Properties predicted by machine learning for known or invented materials (not calculations)

With ML-r2SCAN+rVV10, we obtain for the (010) surface of BeCr2O4 in Pnma an ionization energy of 5.29 eV.

Calculations on the (11-23) surface of NpFeNiPbC2O10 in R-3m with ML-DFT-r2SCAN yield an ionization energy of 5.38 eV.

Calculations on the (001) surface of Ca2GeO4 in I41/acd with ML-DFT-r2SCAN yield an ionization energy of 4.72 eV.

Calculations on the (211) surface of Tl4CdPu3O12 in Im-3m with ML-DFT-r2SCAN yield an ionization energy of 5.27 eV.

Calculations on the (112) surface of BaCuAuO4 in C2/m with ML-DFT-r2SCAN yield an ionization energy of 5.27 eV.

Calculations on the (100) surface of ZrTa2O7 in Pa-3 with ML-DFT-r2SCAN yield an ionization energy of 8.33 eV.

Calculations on the (13-1) surface of NaAu2In3O6 in C2/m with ML-r2SCAN+rVV10 yield an ionization energy of 5.12 eV.

Calculations on the (111) surface of Sr2LaSbO6 in P21/c with ML-DFT-r2SCAN yield an ionization energy of 5.46 eV.

Calculations on the (10-11) surface of K4SrCl6 in R-3c with ML-r2SCAN+rVV10 yield an ionization energy of 6.25 eV.

Calculations on the (31-1) surface of CdIn4O7 in C2/c with ML-DFT-r2SCAN yield an ionization energy of 6.37 eV.

Calculations on the (001) surface of Ba4Ge3Se10 in I4/mmm with ML-DFT-r2SCAN yield an ionization energy of 4.79 eV.

Calculations on the (112) surface of CaMnGe in P4/nmm with ML-DFT-r2SCAN yield an ionization energy of 3.55 eV.

Calculations on the (001) surface of La4TeSe3I4 in P-1 with ML-DFT-r2SCAN yield an ionization energy of 6.23 eV.

With ML-DFT-r2SCAN, we obtain for the (0001) surface of MgSeMoO6 in P312 an ionization energy of 7.83 eV.

With ML-DFT-r2SCAN, we obtain for the (112) surface of P4O7 in P-1 an ionization energy of 6.85 eV.

With ML-r2SCAN+rVV10, we obtain for the (011) surface of Sr8V2ON8 in P-1 an ionization energy of 2.26 eV.

With ML-r2SCAN+rVV10, we obtain for the (102) surface of TiMoO4F2 in Pm an ionization energy of 8.70 eV.

Calculations on the (101) surface of Sr2Al2TiO7 in P-421m with ML-DFT-r2SCAN yield an ionization energy of 5.75 eV.

Calculations on the (11-20) surface of Si2B7P7 in R3m with ML-DFT-r2SCAN yield an ionization energy of 5.37 eV.

Calculations on the (1-10) surface of K6Li3Nb2VTe12 in P-1 with ML-r2SCAN+rVV10 yield an ionization energy of 4.45 eV.

Calculations on the (001) surface of MgBeSn2P4 in I-4 with ML-r2SCAN+rVV10 yield an ionization energy of 5.37 eV.

Calculations on the (001) surface of TiTeO4 in Pnna with ML-DFT-r2SCAN yield an ionization energy of 6.33 eV.

With ML-DFT-r2SCAN, we obtain for the (112) surface of MgCu3In8O16 in P-4m2 an ionization energy of 5.63 eV.

Calculations on the (010) surface of AlGaTe3 in Cc with ML-DFT-r2SCAN yield an ionization energy of 5.22 eV.

Calculations on the (101) surface of FeAsSe in P21 with ML-DFT-r2SCAN yield an ionization energy of 5.07 eV.

Calculations on the (11-1) surface of BaCe2Si2S8 in Cc with ML-DFT-r2SCAN yield an ionization energy of 4.51 eV.

Calculations on the (1-10) surface of Mn3VSi3Bi2O14 in P-1 with ML-DFT-r2SCAN yield an ionization energy of 4.85 eV.

Calculations on the (105) surface of CaY2H8 in Immm with ML-DFT-r2SCAN yield an ionization energy of 4.93 eV.

Calculations on the (110) surface of CrTaO4 in P21/c with ML-r2SCAN+U yield an ionization energy of 6.79 eV.

Calculations on the (100) surface of SiGe2Te4P6S8 in P21/c with ML-r2SCAN+rVV10 yield an ionization energy of 5.70 eV.

Calculations on the (010) surface of Sb2O(SO3)2 in Imm2 with ML-r2SCAN+rVV10 yield an ionization energy of 6.68 eV.

With ML-DFT-r2SCAN, we obtain for the (10-11) surface of SrMn2As2 in P-3m1 an ionization energy of 3.58 eV.